* Cu2GeSe3 in Cc, substitutional N on the Se site (N_Se): ML-HSE06 (remark: further charges may be stable) transition level above valence band (0/-1) 0.03 eV
* BaMgS2 in Pmc21, substitutional P on the S site (P_S): ML-r2SCAN+rVV10 with HSE06 band edges (remark: further charges may be stable) transition level above valence band (0/-1) 1.46 eV
* Cd3BeTe4 in P-43m, substitutional Li on the Cd site (Li_Cd): ML-HSE06 (remark: further charges may be stable) transition level above valence band (0/-1) 0.09 eV
* BaZr(AsO4)2 in P-1, substitutional Al on the Zr site (Al_Zr): ML-r2SCAN with HSE06 band edges (remark: further charges may be stable) transition level above valence band (0/-1) 1.77 eV
* Ca2BiVO6 in Cmc21, substitutional Sn on the Bi site (Sn_Bi): ML-HSE06 (remark: further charges may be stable) transition level above valence band (0/-1) 2.28 eV
* SrAg2P4O12 in P4/nbm, P vacancy (V_P): ML-HSE06 (remark: further charges may be stable) transition level above valence band (0/-1) 1.35 eV
* BaAl2Sb2O7 in R32, substitutional Na on the Ba site (Na_Ba): ML-DD-RSH-CAM (remark: further charges may be stable) transition level above valence band (0/-1) 1.54 eV
* DyPdBi in F-43m, substitutional F on the Bi site (F_Bi): ML-HSE06 (remark: further charges may be stable; 4f levels left out) transition level above valence band (0/-1) 0.09 eV